# Surrogate-model predictions for possibly hypothetical materials (not calculations)

1. (10-1)-oriented monoclinic Cu2ScAlO4 surface (#12): ML-r²SCAN E_surf 0.85 J m-2
2. cubic ScAlRuGe (#216): ML-HSE06 predicted band gap 0.13 eV
3. Mg (0001) [P63/mmc]/CaMg2Sb2 (10-11) [P-3m1] junction: ML-r²SCAN+rVV10 (remark: this method failed a lab check) work of separation 0.60 J m-2
4. Sr5MgSc2Mo2O15 (R-3m): ML-HSE06 predicted band gap 3.16 eV